Predictions of a model fitted to DFT for possibly hypothetical materials (not calculations)

[ML-r²SCAN] (20-1)-oriented Be3GePN5 surface (C2, no. 5): ionisation energy = 5.9 eV
[ML-r²SCAN] (010)-oriented GeSeS surface (P-1, no. 2): ionisation energy = 6.3 eV
[ML-r²SCAN] (100)-oriented yttrium orthovanadate surface (P4/m, no. 83): ionisation energy = 7.5 eV
[ML-r²SCAN] (100)-oriented CsTeBi surface (C2221, no. 20): ionisation energy = 3.8 eV
[ML-r²SCAN] Bi2Ti4O11 (C2/m), (001) surface: ionisation energy = 6.2 eV
[ML-r²SCAN] PbLa2S4 (R-3m), (01-18) surface: ionisation energy = 5.1 eV
[ML-r²SCAN] (010)-oriented BeB2O4 surface (Pmn21, no. 31): ionisation energy = 7.7 eV
[ML-r2SCAN+rVV10] (100)-oriented Rb2Th2Se5 surface (Cmce, no. 64): ionisation energy = 2.7 eV
[ML-r2SCAN+rVV10] (100)-oriented LiZnTiWO6 surface (P-1, no. 2): ionisation energy = 4.1 eV
[ML-r²SCAN] (100)-oriented BaTb2Te4 surface (Pnma, no. 62) (remark: 4f levels left out): ionisation energy = 4.5 eV
[ML-r2SCAN+rVV10] (10-1)-oriented Ca5MgTe6 surface (C2/m, no. 12): ionisation energy = 4.9 eV
[ML-r²SCAN] Sr2Zr7O16 (R-3), (11-23) surface: ionisation energy = 6.5 eV